Surrogate-model predictions for possibly hypothetical materials

ML-r2SCAN meta-GGA run on AuTa4C5(100) surface [I4/m] finished: work function φ = 4.1 eV
ML-HSE06 hybrid DFT run on Mg3TeSe2 [Cc], Sb-for-Se substitution (Sb_Se) (remark: further charges may be stable) finished: (+1/0) charge transition level above the VBM = 0.8 eV
ML-r2SCAN+rVV10 run on amorphous In61Sn32Hf7 oxide (remark: a learned potential made the glass) finished: ΔE_form = -1.9 eV/atom
ML-r2SCAN meta-GGA run on K8PuZrO8 [P-1] finished: bulk modulus B_0 = 43 GPa
ML-r2SCAN meta-GGA run on Ga2Cu4Ni4SbAs [P4/m] finished: electrical resistivity at 300 K = 15 μΩ cm
ML-r2SCAN meta-GGA run on LiAgSc2S4 [I-4] finished: bulk modulus B_0 = 51 GPa
ML-r2SCAN+rVV10 run on Al7GaSb2As6 [P-43m] finished: estimated band gap = 1.0 eV
ML-r2SCAN with HSE06's shift run on glassy Ti–Ga–Nb–O (22.4 at.% Ti, 7.5 at.% Ga, 4.1 at.% Nb and 66.1 at.% O) (remark: a learned potential made the glass; this method failed a lab check) finished: estimated optical band gap (Tauc) = 4.1 eV
ML-r2SCAN on a learned potential's paths run on Bi [Fd-3m], Bi diffusing interstitially, path: the easiest finished: migration energy = 0.0 eV
ML-r2SCAN meta-GGA run on Ti6Pd7Ni16 [Fm-3m] finished: electrical resistivity at 300 K = 46 μΩ cm
ML-r2SCAN meta-GGA run on Mo3H [I-4m2] finished: bulk modulus B_0 = 268 GPa
ML-r2SCAN+rVV10 with HSE06 band edges run on Rb2S(111) (Fm-3m)/LaFeO3(110) (Pnma) junction finished: valence band offset E_v(film) − E_v(substrate) = 1.2 eV